Machine-learning estimates, not calculations

formula & symmetry & case & functional & remark & result \\
\hline
bulk 2H-WSe2 & - & nearest-neighbor pair of a Fe interstitial and Sb at a W site & ML-predicted HSE06 & shallow levels aren't counted & ε(+1/0) above the valence band maximum 0.91 eV \\
monoclinic HfO2 & P21/c & complex of an extra, interstitial Be atom and a Hf interstitial & ML-HSE06 & shallow levels aren't counted & CBM-referenced depth of ε(+1/0) 1.04 eV \\
β-Ga2O3 & - & Si at a site normally held by Ga and the B-on-Ga substitution on neighbouring sites & surrogate HSE06 & - & neutral-state association energy 0.07 eV \\
C & Fd-3m & Re on interstitial sites with charge +2, diamond-cubic & estimated r2SCAN & - & migration enthalpy 2.88 eV \\